Estimates from a network trained on simulations for known or invented materials:

We ran ML-r2SCAN+rVV10 on Hf and S on each other's sites in CoHf4S8 (C2/m) (charge: 0) and found that its energy cost of swapping two nearby atoms is 7.21 eV. When the (31-1) surface of Hg2Ge2SbAs3 (C2) is calculated with ML-r2SCAN+rVV10, the surface energy γ is 0.55 J/m2.